Estimates, from a fitted model

For each compound: ML-estimated Debye temperature θ_D [K]; ML-estimated formation energy [eV per atom]; ML-estimated shear modulus [GPa]
EuRh<sub>2</sub>Ge<sub>2</sub>: 250, -0.88, 52
CoPt0.8Cu0.2: 330, -0.09, 80
HfSn<sub>3</sub> [Pm-3m]: 200, -0.31, 28
LaMgPO: 400, -2.34, 50
KSbO<sub>4</sub>: 300, -1.29, 23
ZrBr4: 130, -1.58, 6.2
Hg2Cu2ZrS5: 210, -0.72, 23
Nb<sub>3</sub>P<sub>7</sub> [I-43m]: 550, -0.70, 110
V2Cr3Ni: 490, -0.10, 80
Lu<sub>2.98</sub>Er<sub>0.02</sub>RuO<sub>7</sub> [Amm2]: 400, -3.03, 80
CuZn<sub>2</sub>GdS<sub>4</sub>: 300, -1.28, 34
TeBr<sub>2</sub>: 130, -0.32, 7.5
PtSeTe: 210, -0.31, 30
VSiNiRu: 350, -0.48, 73
Na<sub>8</sub>Mg<sub>9</sub>GeSb<sub>4</sub>P<sub>6</sub>: 310, -0.62, 21
NbPbS<sub>2</sub>: 190, -1.01, 26
Ba<sub>0.92</sub>Ni<sub>4</sub>Sb<sub>5.32</sub>Ge<sub>6.68</sub> [Im-3]: 310, -0.29, 50
Eu3F12RbSr: 290, -4.00, 29
YCu4Ga8: 370, -0.28, 54
VSn: 340, -0.17, 66
C<sub>3</sub>O<sub>13</sub>PSr<sub>3</sub>V: 440, -2.54, 36
Al<sub>0.4</sub>In<sub>3.6</sub>As<sub>3</sub>P: 260, -0.34, 31
SmGePd2: 220, -0.91, 31
Gd<sub>3</sub>Co<sub>0.1</sub>Ni<sub>1.9</sub>: 180, -0.30, 20